Estimates for ideal, clean interfaces

Within estimated r2SCAN+rVV10, NdCd(100) [Pm$\bar{3}$m] with a NbP(101) [I4$_{1}$md] overlayer is found to have a work of separation of 3.35 J/m².